Ga14Ca12O33 (space group I-4) by ML-r2SCAN meta-GGA (remark: without LO-TO splitting) -> highest optical phonon frequency at Γ 777 1/cm
Ca4Se3S (space group P2/c) by ML-r2SCAN meta-GGA (remark: without LO-TO splitting) -> highest optical phonon frequency at Γ 262 1/cm
Cs3YB2O6 (space group P-3m1) by ML-r2SCAN meta-GGA (remark: without LO-TO splitting) -> highest optical phonon frequency at Γ 1292 1/cm
V2SiO4 (space group Fd-3m) by ML-r2SCAN meta-GGA (remark: without LO-TO splitting) -> highest optical phonon frequency at Γ 848 1/cm
Nb6ZnO16 (space group Amm2) by ML-r²SCANh (remark: without LO-TO splitting) -> highest optical phonon frequency at Γ 923 1/cm
CuZrO3 (space group P21) by ML-PBEsol+U (remark: without LO-TO splitting) -> highest optical phonon frequency at Γ 694 1/cm
Ni3TaMg2Sb3 (space group Cc) by ML-r2SCAN meta-GGA (remark: without LO-TO splitting) -> highest optical phonon frequency at Γ 282 1/cm
HfLu2CaSe6 (space group C2) by ML-r2SCAN meta-GGA (remark: without LO-TO splitting) -> highest optical phonon frequency at Γ 220 1/cm